Estimates, from a fitted model

compound | ML-estimated Knoop hardness [HV]
Mn7GeO12 is 1026
DyAl2Rh3 is 808
Ni3 Zr7 is 568
Co0.05Bi1.37Sb0.55Pt0.95 is 448
Ti0.5In0.5N is 1425
Sn2 Yb1 (space group P63/mmc) is 162
Mn0.6Mo0.4C is 1789
Ce2 Ge2 O7 is 757
Ba1 Cu1 La1 Se3 is 215
Tb0.92La0.08 is 66
Bi1.72Se0.28Ni is 268
Mg3 Os2 (space group P4132) is 590
N1 Rh1 is 1398
Si0.95Tc0.05 is 902
As2 Mg2 Yb1 (space group P-3m1) is 523
Fe1 Ge1 Ni1 Pd1 is 304
C7 Hf5 Zr2 is 2651
Ca1 Cu1 Sn2 (space group Cmcm) is 243
As3 Hf2 Ho3 La6 O25 is 684
Fe2.01Mn0.03Mo2.98S0.24O7.76 is 653
Cu1 N6 O12 is 172
TbB0.9Rh3C0.1 is 690
ScRh3B0.95C0.05 is 975
C1 Rh1 Ta2 is 836